Predictions of a model fitted to DFT for possibly hypothetical materials (not simulated directly)

| Crystal | Space group | System | Method | Remark | Result |
|---|---|---|---|---|---|
| Sr6NiSn2O12 | C2/m, no. 12 | at T = 300 K | ML-r²SCAN+U | - | isotopically pure lattice thermal conductivity 2.96 W/(m K) |
| Nb3Zr/a-HfSiO4 gate stack | - | - | ML-r2SCAN | a learned potential made the glass; this method failed a lab check | effective work function 3.99 eV |
| In0.61Zn0.32Zr0.07O1.375 glass | - | - | ML-r2SCAN | a learned potential made the glass | static dielectric constant 16.1 |
| SrTi5CdPtO14 | P-1 | (010) surface, from the bulk band edges | ML-r2SCAN | - | ionization potential 6.14 eV |
| Na2HgSnTe2S2 | C2, no. 5 | at T = 300 K | ML-r²SCAN+rVV10 | - | isotopically pure lattice thermal conductivity 0.46 W/(m K) |
| AgSbSe2 | R-3m, no. 166 | (01-15) slab | ML-r²SCAN+rVV10 | - | work function 4.47 eV |
| Sc5CoW4 | P4/mmm, no. 123 | - | ML-r2SCAN | - | predicted band gap 0.00 eV |
| CdLu/a-SiO2 gate stack | - | - | ML-r2SCAN | a learned potential made the glass; this method failed a lab check | effective work function 3.44 eV |
| Fe2La3Si | Cmmm, no. 65 | (010) slab | ML-r2SCAN | - | adsorption energy of O by r2SCAN -2.54 eV |
| LaNi2V | R-3m | Ni and V on each other's sites, charge: 0 | ML-r2SCAN | - | energy to exchange two nearby atoms 0.71 eV |
| InGaSb (31.25% In)–SiSn (12.5% Sn) heterointerface grown on Ge(001) | - | - | ML-HSE06 + SOC | this method failed a lab check | electron barrier from the first layer into the second -0.34 eV |
| Sr2MgCrO6 | I4/m | (121) surface, from the bulk band edges | ML-HSE06 | - | ionization potential 7.12 eV |
| BaHf3Ti4Te3O21 | P-31c, no. 163 | at T = 300 K | ML-r2SCAN | - | isotopically pure lattice thermal conductivity 2.17 W/(m K) |
| BaCa2H5F | P4/nmm, no. 129 | - | ML-r2SCAN | - | bulk modulus 45.7 GPa |
| Sr2ScRhO6 | Fm-3m, no. 225 | (100) slab | ML-r2SCAN | - | surface energy 1.29 J/m2 |
| TlFeTe2 | I4/mcm, no. 140 | - | ML-r²SCAN+rVV10 | - | shear modulus 14.2 GPa |
| ordered TlI0.5Cl1.5 | Ibam, no. 72 | - | ML-r²SCAN+rVV10 | - | hole mass 1.49 m_e |
| ordered Hf1.5Ti0.5Mn | R3m, no. 160 | - | ML-r2SCAN | - | plasma frequency 2.12 eV |
| Fm-3m KI(110) on P31c Si3N4(10-10), fit 2 | - | - | ML-r²SCAN+rVV10 with HSE06 band edges | - | valence offset (film less substrate) 0.16 eV |
| Zr0.59Ga0.41O1.795 glass | - | - | ML-r2SCAN | a learned potential made the glass | static dielectric constant 18.5 |
| spinel-structured ZnAl2O4(001) with a Sc(0001) overlayer | - | - | ML-r²SCAN+rVV10 | this method failed a lab check | work of separation 2.36 J/m² |
| Ca2Ru3O8 | C2/m | (100) surface | ML-r2SCAN | - | ionization potential 2.53 eV |
| largely disordered LuZr/a-Al2O3 gate stack, with 4.5 O/nm² at the interface | - | - | ML-r2SCAN | a learned potential made the glass; this method failed a lab check | effective work function 3.29 eV |
| Zn3MoO6 | C2/c, no. 15 | - | ML-HSE06 | - | predicted band gap 3.24 eV |
| Cd2Sb3I | C2/c, no. 15 | - | ML-r²SCAN+rVV10 | - | hole mass 0.58 m_e |
| La6MgZn3 | P21/m | (20-1) surface | ML-r²SCAN+rVV10 | - | work function 3.12 eV |
| Mg3Al2S6 | R3, no. 146 | (02-21) slab | ML-r²SCAN+rVV10 | - | surface energy 0.71 J/m2 |
| Li2Ca3Ga6Hg2O14 | Fd-3m, no. 227 | (331) slab | ML-r2SCAN | - | ionization potential 4.86 eV |
| LaZn(110)/MnBi(10-10) | - | - | ML-r²SCAN+rVV10 | this method failed a lab check | work of separation 1.66 J/m² |
| Ca8Au2Bi | C2/m, no. 12 | (100) slab | ML-r2SCAN | - | work function 2.68 eV |
| CuPd(110) on SrMoO4(001) (scheelite structure) | - | - | ML-r²SCAN+rVV10 with HSE06 band edges | - | electron barrier 1.20 eV |
| Ba2Y3HoO8 | P-3m1 | - | ML-r2SCAN | - | electron effective mass 0.74 m_e |